At the ML-r²SCAN+rVV10 level, RbNa5Br6 [C2/m] shows a hole mass of 2.51 m_e.
At the ML-r²SCAN level, Zn3CaS4 [P-42_1m] shows a hole mass of 1.46 m_e.
According to ML-r²SCAN, OsNaKO4 [I-4] has a hole mass of 22.0 m_e.
At the ML-r²SCAN+U level, K2ZrScGaSiO8 [C2/m] shows a hole mass of 4.8 m_e.
At the ML-r²SCAN+rVV10 level, ZnSbO2Br [P2_1/m] shows a hole mass of 1.11 m_e.
At the ML-r²SCAN level, BiMgF5 [P21/c] shows a hole mass of 5.1 m_e.
At the ML-r²SCAN level, TaSr2LiN3F [Pbca] shows a hole mass of 3.9 m_e.
At the ML-r²SCAN+rVV10 level, Na2PoBr6 [I4/m] shows a hole mass of 2.76 m_e.
According to ML-r²SCAN+rVV10, Nb3PW4O22 [R-3m] has a hole mass of 4.4 m_e.
At the ML-r²SCAN+U level, CuAuCrO5 [P-1] shows a hole mass of 3.08 m_e.
At the ML-r²SCAN+rVV10 level, ordered In1.5Ga0.5S3 [R3c] shows a hole mass of 1.56 m_e.
According to ML-r²SCAN, Mg2VO3(PO4) [Cm] has a hole mass of 4.3 m_e.